Ni(111) bonded to SnO2-terminated BaSnO₃(001) / ML-r2SCAN+rVV10 with HSE06 band edges / n-type barrier height: 0.05 eV
Cu₃Au(111) bonded to bixbyite-structured In₂O₃(110) / ML-r2SCAN+rVV10 with HSE06 band edges / n-type barrier height: 0.09 eV
Cu(001) bonded to V₂O₅(001) / ML-r2SCAN+rVV10 with HSE06 band edges / n-type barrier height: 0.48 eV
Pt(111) on BeO(11−20) (wurtzite structure) / ML-r2SCAN+rVV10 with HSE06 band edges / n-type barrier height: 5.97 eV